Calculated results with some random noise added

| Crystal | Space group | System | Method | Remark | Result |
|---|---|---|---|---|---|
| α-Al2O3 | - | nearest-neighbor pair of substitutional Ge on the Al sublattice and a F atom occupying an O site | approximate HSE06 | some electrons of F_O–Ge_Al(-3) may be the host's own | 0/-3 level relative to the VBM 7.56 eV |
| BeO | P63mc | migration of interstitial Cu, wurtzite, charge 0, unpaired electrons: 1 | approximate r2SCAN | - | diffusion barrier (within the (0 0 1) plane) 0.44 eV |